InGaTeSe (space group P3m1) | ML-r²SCAN+rVV10 | estimated slope of the minimum direct gap vs. ln(V/V_0) 1.1 eV
Sr2Bi2O2S3 (space group C2/m) | ML-r²SCAN+rVV10 | estimated slope of the minimum direct gap vs. ln(V/V_0) 1.6 eV
Cs1 Hg1 Sb1 (space group I4/mmm, No. 139) | ML-r²SCAN+rVV10 | estimated slope of the minimum direct gap vs. ln(V/V_0) 0.4 eV
Cl8 Cu1 Gd2 (space group P21/c, No. 14) | ML-r²SCAN+rVV10 | estimated slope of the minimum direct gap vs. ln(V/V_0) 1.0 eV
C6H18Br2MnN18O4 (space group P3, No. 143) | ML-r²SCAN+rVV10 | estimated slope of the minimum direct gap vs. ln(V/V_0) 2.3 eV
C10H12MnHf2O6 (space group C2/c, No. 15) | ML-r²SCAN+rVV10 | estimated slope of the minimum direct gap vs. ln(V/V_0) 2.5 eV
KH13C9SeN4O7 (space group P2/c) | ML-r²SCAN+rVV10 | estimated slope of the minimum direct gap vs. ln(V/V_0) 0.8 eV
CsKNi(CAs)4 (space group C2/c) | ML-r²SCAN | estimated slope of the minimum direct gap vs. ln(V/V_0) 1.3 eV
Ag1 Fe1 Te3 Zn1 (space group Cm, No. 8) | ML-r²SCAN+rVV10 | estimated slope of the minimum direct gap vs. ln(V/V_0) 0.6 eV
Cd1 Cu1 F6 Ni1 (space group P-31c, No. 163) | ML-r²SCAN+U | estimated slope of the minimum direct gap vs. ln(V/V_0) 1.2 eV
As6 Ge5 O25 (space group R-3, No. 148) | ML-r²SCAN | estimated slope of the minimum direct gap vs. ln(V/V_0) -6.5 eV
KSiPSe (space group P3m1) | ML-r²SCAN+rVV10 | estimated slope of the minimum direct gap vs. ln(V/V_0) 0.0 eV
lithium bifluoride (space group R-3m, No. 166) | ML-r²SCAN | estimated slope of the minimum direct gap vs. ln(V/V_0) -5.0 eV
Ag1 Al1 S1 Te1 (space group I212121, No. 24) | ML-r²SCAN+rVV10 | estimated slope of the minimum direct gap vs. ln(V/V_0) -1.6 eV
Ba1 O8 V4 (space group C2/m, No. 12) | ML-r²SCAN+U | estimated slope of the minimum direct gap vs. ln(V/V_0) 1.4 eV
Ba2AlTaO6 (space group P42/mmc) | ML-r²SCAN | estimated slope of the minimum direct gap vs. ln(V/V_0) -0.5 eV
Bi2 Eu1 F1 O4 (space group P21, No. 4) | ML-r²SCAN | estimated slope of the minimum direct gap vs. ln(V/V_0) -0.5 eV
Ba1 O8 P2 Th1 (space group C2/c, No. 15) | ML-r²SCAN | estimated slope of the minimum direct gap vs. ln(V/V_0) -3.3 eV
NiFe2SiO6 (space group Pna21) | ML-r²SCAN+U | estimated slope of the minimum direct gap vs. ln(V/V_0) 0.6 eV
Ba2InWO6 (space group R-3m) | ML-r²SCAN+U | estimated slope of the minimum direct gap vs. ln(V/V_0) 0.2 eV
O6 Sr1 Te1 Zr1 (space group P312, No. 149) | ML-r²SCAN | estimated slope of the minimum direct gap vs. ln(V/V_0) -2.6 eV
Al2 N4 Sr3 (space group Pnna, No. 52) | ML-r²SCAN | estimated slope of the minimum direct gap vs. ln(V/V_0) -5.0 eV
Mn(TaH6)2 (space group P-1) | ML-r²SCAN+rVV10 | estimated slope of the minimum direct gap vs. ln(V/V_0) 2.6 eV
Ca1 F9 K3 Ni2 (space group P-3m1, No. 164) | ML-r²SCAN+U | estimated slope of the minimum direct gap vs. ln(V/V_0) -1.0 eV
calcium thiogallate (space group Fddd, No. 70) | ML-r²SCAN | estimated slope of the minimum direct gap vs. ln(V/V_0) 0.6 eV
F7 Na2 Sc1 Zn1 (space group Imm2, No. 44) | ML-r²SCAN | estimated slope of the minimum direct gap vs. ln(V/V_0) 0.2 eV
Ca2 Cd1 O8 V2 (space group C2/m, No. 12) | ML-r²SCAN | estimated slope of the minimum direct gap vs. ln(V/V_0) -0.7 eV
HgAl4As4Se (space group P1) | ML-r²SCAN | estimated slope of the minimum direct gap vs. ln(V/V_0) -5.3 eV
Bi4 C1 Li2 O9 (space group P21, No. 4) | ML-r²SCAN | estimated slope of the minimum direct gap vs. ln(V/V_0) 2.1 eV
Al1 Gd2 Hg2 O8 Tl1 (space group C2/m, No. 12) | ML-r²SCAN | estimated slope of the minimum direct gap vs. ln(V/V_0) -1.7 eV
O6 Pd1 Sr2 Ti1 (space group Fm-3m, No. 225) | ML-r²SCAN | estimated slope of the minimum direct gap vs. ln(V/V_0) -3.4 eV
zinc tin antimonide (space group I-42d, No. 122) | ML-r²SCAN+rVV10 | estimated slope of the minimum direct gap vs. ln(V/V_0) -5.5 eV